Machine-learning estimates (not calculations).

When trigonal Al₂UO₆ (P-31m) (evaluated at temperature T = 300 K) is calculated with ML-r2SCAN+U, the isotopically pure lattice thermal conductivity is 17.6 W/(m K).
When the LaC₂/AlGaN₂(000-1) contact is calculated with ML-r2SCAN with HSE06 band edges (remark: this method failed a lab check), the electron barrier is 1.93 eV.
When Ca as a dilute alloying solute in cubic Li (I-43m) is calculated with ML-DFT-r2SCAN, the heat of solution from its element is 0.41 eV.
When the (110) surface of Pd6CdGeS8 (F-43m) is calculated with an ML model of the study of adsorption in HSE06+D4 (starting from r2SCAN's structures), the adsorption energy of H by HSE06+D4 is -0.44 eV.
We ran an ML model of a dielectric-dependent hybrid + SOC on the NaSbO₃/CaHf₀.₂₅Sn₀.₇₅O₃ interface, pseudomorphic on PrScO₃(001) (remark: this method failed a lab check) and found that its electron barrier from the first layer into the second is 2.53 eV.
When orthorhombic Ba₅Ta₂O₁₀ (Cmc2₁) is calculated with ML-DFT-HSE06, the electronic permittivity is 3.67.
We ran ML-DFT-r2SCAN on La4Ti3ZnSn8 (Pmm2) and found that its predicted band gap is 0.00 eV.
When amorphous Si₂₇.₃Ta₁₀.₆O₂₃.₆N₃₈.₅ is calculated with ML-r2SCAN with HSE06's shift (remark: a learned potential made the glass; this method failed a lab check), the predicted Tauc gap is 3.51 eV.
We ran ML-r2SCAN+rVV10 on the sulfur–neptunium anti-site defect pair in monoclinic CsNpBS₄ (P2₁/m) (charge: 0) and found that its energy to exchange two nearby atoms is 5.14 eV.
We ran ML-r2SCAN+rVV10 with HSE06 band edges on single-layer HfS₂/Ta₂Se (remark: this method failed a lab check) and found that its electron barrier is 0.23 eV.
When TlGe2Br5 (I4/mcm) is calculated with ML-r2SCAN+rVV10, without spin-orbit coupling, the mean electron mass is 0.44 electron masses.
We ran ML-DFT-r2SCAN on tetragonal Ba₂Hf₂In₆Si₃O₂₂ (I4₁/acd) and found that its mean lattice thermal conductivity with one isotope of each element at 300 K by the Boltzmann equation in r2SCAN is 2.30 W/(m K).
When orthorhombic Ca₃Y₂Ga₃FeO₁₂ (Cmce) is calculated with ML-DFT-r2SCAN, the mean linear thermal expansion at 300 K is 8.8 ppm/K.
We ran an ML model of a dielectric-dependent hybrid + SOC on β-Al1.25In0.5Ga0.25O3/β-Al0.75Ga1.25O3 on β-Al1.25In0.25Ga0.5O3(−201) (remark: this method failed a lab check) and found that its electron barrier from the first layer into the second is 0.00 eV.
We ran ML-DFT-HSE06 on rhombohedral Na₂NpI₆ (R-3) and found that its predicted band gap is 2.38 eV.
When amorphous Si-La-P-O (cation ratio Si:La:P = 84:9:7) is calculated with ML-r2SCAN+rVV10 (remark: a learned potential made the glass), the formation energy is -2.99 eV/atom.
When TlLu7Ta8O32 (C2) is calculated with ML-DFT-r2SCAN, the mean electron mass is 2.74 electron masses.
We ran ML-r2SCAN+rVV10 with HSE06 band edges on a film of Au(111) on Ar(111) (remark: this method failed a lab check) and found that its electron barrier is 4.26 eV.
We ran ML-r2SCAN with HSE06 band edges on interstitial S in Al2Ge2S7 (Imm2) (remark: further charges may be stable) and found that its transition level above valence band (+1/0) is 0.73 eV.
When a Se_Th center in monoclinic Th(SeO₃)₂ (P2₁/c) (at the chemical potential limit most favorable to the defect) is calculated with ML-r2SCAN with HSE06 band edges (remark: further charges may be stable), the formation energy with Fermi level in mid gap is 1.03 eV.
When amorphous Te-Ni-S-P (12 at.% Ni, 6 at.% S and 5 at.% P, balance Te) is calculated with ML-r2SCAN+rVV10 (remark: a learned potential made the glass), the density is 5.49 g/cm³.
When a Sn_Tl center in monoclinic Tl₃BSe₃ (P2₁/m) is calculated with ML-r2SCAN+rVV10 with HSE06 band edges (remark: further charges may be stable), the transition level above valence band (+1/0) is 1.12 eV.
We ran ML-r2SCAN with HSE06's shift on amorphous Si78B22 oxynitride with 45% N (remark: a learned potential made the glass; this method failed a lab check) and found that its predicted Tauc gap is 5.15 eV.
When cubic Na₃Ga₃Cu₂Mo₂O₁₃ (I2₁3) is calculated with ML-DFT-r2SCAN, the predicted band gap is 1.59 eV.